Learned estimates of DFT results for known or invented materials (not calculations).

[ML-r2SCAN] cubic ordered Zr1.5Ti0.5Cu (Fd-3m, No. 227): estimated band gap = 0.00 eV
[ML-r²SCAN with HSE06 band edges] film of MoNi4 on Si (111) (remark: this method failed a lab check): electron barrier = 0.56 eV
[ML-r2SCAN] amorphous 55SiO2–45ZnO (mol%) (remark: a learned potential made the glass): static dielectric constant = 6.88
[ML-r²SCAN+rVV10 with HSE06 band edges] ML ZrSe2/W (111) (remark: this method failed a lab check): electron barrier = 0.34 eV
[ML-r²SCAN+U] monoclinic RbNaVF5 (Cm, No. 8): mean electron mass = 38 m_e
[ML-r²SCAN+rVV10, without spin-orbit coupling, averaged at 300 K, over all directions] orthorhombic PbSbSe2Cl (Pnma, No. 62): mean hole mass = 0.92 mₑ
[ML-r²SCAN+rVV10] amorphous Co51Si15H14C20 (ρ = 2.239 g/cm³) (remark: a learned potential made the glass): Young's modulus = 184 GPa
[ML-r2SCAN] trigonal LaCeO2Se (P3m1, No. 156): hole mass = 34 m_e
[ML-HSE06] orthorhombic Zn2BeO3 (Imm2, No. 44), O-site Cl (ClO) (remark: further charges may be stable): transition level above valence band (+1/0) = 3.54 eV
[ML-r2SCAN] rhombohedral Ti12Mn2ZnGe (R3m, No. 160): plasma frequency = 1.63 eV
[ML-r²SCAN with HSE06 band edges] tetragonal Ca2GaSbO6 (I4/m, No. 87), Ga vacancy defect (VGa) (remark: further charges may be stable): transition level above valence band (+1/0) = 1.37 eV
[ML-r2SCAN] amorphous Ta66S34 oxynitride with 18% N (remark: a learned potential made the glass): formation energy = -2.32 eV/atom
[ML-r²SCAN+rVV10 with HSE06 band edges] ML GeS/ZrSiS (remark: this method failed a lab check): electron barrier = 1.60 eV
[an ML model of a dielectric-dependent hybrid + SOC] junction between BiScO3 and CaSnO3 grown on BaSn0.5Ti0.5O3(001) (remark: this method failed a lab check): electron barrier from the first layer into the second = -0.37 eV
[ML-r²SCAN with hybrid band edges] amorphous Cd0.8Sc0.2O0.94N0.1 on InAs (remark: a learned potential made the glass; this method failed a lab check): electron barrier = 0.53 eV
[ML-r2SCAN] (001)-oriented monoclinic Ba2Si6Sb surface (C2/m, No. 12): adsorption energy of N by r2SCAN = -0.29 eV
[ML-r2SCAN] (10-12)-oriented hexagonal Ca3AlN3 surface (P63/m, No. 176): surface energy = 1.10 J/m2
[ML-r2SCAN] (100)-oriented triclinic Fe7CoTe16W8 surface (P-1, No. 2): surface energy = 0.14 J/m2
[ML-r²SCAN+rVV10 with HSE06 band edges] ML GaTe/Zr (0001) (remark: this method failed a lab check): electron barrier = 0.78 eV
[ML-r2SCAN] Cl in hcp Co at 550 K: free energy of segregation to grain boundaries = -1.12 eV
[ML-r²SCAN+D3] amorphous Ga24Ge6Se38S32 (remark: a learned potential made the glass): formation energy = -0.38 eV/atom
[ML-r²SCAN+rVV10] monoclinic Ba4TaGeF17 (P2, No. 3): mean electron mass = 22.6 m_e
[ML-r²SCAN with HSE06 band edges] triclinic Mg3HfO5 (P-1, No. 2), Mg vacancy defect (VMg) (remark: further charges may be stable): transition level above valence band (+1/0) = 0.79 eV
[ML-PBEsol] Rh2MoAl (P4/mmm), (104) surface: surface energy = 2.64 J/m2